- Ba2CuGe2O7 (P-421m): ML-r²SCAN m* of holes parallel to the (001) plane 12.1 m0
- ZrRuO₄ (I4₁/a): ML-r²SCAN m* of holes parallel to the (001) plane 4.3 m0
- Rb₂Na₄Be₂O₅ (P4₂/mnm): ML-r²SCAN m* of holes parallel to the (001) plane 8.6 m0
- LaSb2O4F (P-42m): ML-r²SCAN m* of holes parallel to the (001) plane 1.12 m0
- K₂HgGeTe₄ (I4̄2m): ML-r2SCAN+rVV10 m* of holes parallel to the (001) plane 0.66 m0
- ThZrO₄ (P4̄m2): ML-r²SCAN m* of holes parallel to the (001) plane 2.25 m0
- AlInPb₂I₂O₄ (I4mm): ML-r²SCAN m* of holes parallel to the (001) plane 0.50 m0
- Cs₂SrPa₂S₇ (I4/mmm): ML-r2SCAN+rVV10 m* of holes parallel to the (001) plane 1.02 m0
- ZnFeTeO6 (P-31c): ML-r2SCAN+U m* of holes parallel to the (001) plane 3.5 m0
- Rb₄MgAs₂ (P4): ML-r2SCAN+rVV10 m* of holes parallel to the (001) plane 2.93 m0
- GdYGeCl2 (P3m1): ML-r2SCAN+rVV10 m* of holes parallel to the (001) plane 0.90 m0
- antimonyl iodide (P4/nmm): ML-r2SCAN+rVV10 m* of holes parallel to the (001) plane 0.46 m0
- RbNaCeBr₆ (P3̄1c): ML-r2SCAN+rVV10 m* of holes parallel to the (001) plane 16.0 m0
- CsPdClO₆ (P312): ML-r²SCAN m* of holes parallel to the (001) plane 7.8 m0
- ZnClBr (P3m1): ML-r2SCAN+rVV10 m* of holes parallel to the (001) plane 1.60 m0
- Na₄Li₂Mn₃Sn₃Te₁₂ (I4̄2m): ML-r2SCAN+rVV10 m* of holes parallel to the (001) plane 1.35 m0